Within ML-HSE06 hybrid DFT, CrNbO4 (chromium niobate) (#109) is found to have an electronic permittivity of 5.42. Within ML-r2SCAN and r2SCAN+rVV10, GaYSi4Ge2Se14 (#122) is found to have an electronic permittivity of 6.12. Mg(OH)F (magnesium hydroxyfluoride) (#176) was studied in ML-r2SCAN meta-GGA, where its electronic permittivity equals 2.10. C5H8N10 (#4) was studied in ML-r2SCAN meta-GGA, where its electronic permittivity by r2SCAN equals 2.65. Within ML-r2SCAN meta-GGA, SnNi2ZrCa4O10 (#7) is found to have an electronic permittivity of 4.19. Within ML-r2SCAN and HSE06, KRbHg6F14 (P1) is found to have an electronic permittivity of 2.78. Within ML-r2SCAN meta-GGA, Pr2TeO6 (#19) is found to have an electronic permittivity of 3.84. Within ML-HSE06 hybrid DFT, AlIn2As3 (#44) is found to have an electronic permittivity of 9.9. Zn8DyCsSiTe2Se10 (#2) was studied in ML-r2SCAN and r2SCAN+rVV10, where its electronic permittivity equals 6.13. Within ML-r2SCAN meta-GGA, ilmenite-type potassium metaantimonate is found to have an electronic permittivity by r2SCAN of 3.00. Within ML-HSE06 hybrid DFT, Sr3TeSe2 (#164) is found to have an electronic permittivity of 4.90. Within ML-r2SCAN meta-GGA, ZnCdGe2P3N9 (Imm2) is found to have an electronic permittivity by r2SCAN of 4.98.